Machine-learning estimates, not calculations

Task: estimate the surrogate r2SCAN+rVV10 result for P-6m2 WC(10-11) on P63/mmc Ti2GaN(0001).
Answer: work of separation 5.03 J/m²

Task: estimate the surrogate r2SCAN+rVV10 result for PmPo (100) [Fm-3m]/Y2C (0001) [R-3m].
Answer: work of separation 1.65 J/m²

Task: estimate the surrogate r2SCAN+rVV10 result for TaMoN (001) [P4/nmm]/SrPd5 (10-10) [P6/mmm].
Answer: work of separation 2.42 J/m²